* Pm-3m SrMg(110) on top of Im-3m tungsten(110): ML-r²SCAN+rVV10 (remark: this method failed a lab check) separation work 2.4 J m-2